Estimated by a model fitted to DFT

ML-estimated HSE06 gives the Cr_i–Ta_Al center in theta-Al2O3 (space group C2/m) an association energy (Fermi energy at the valence band edge, energy cost of separating the pair) of -2.3 eV.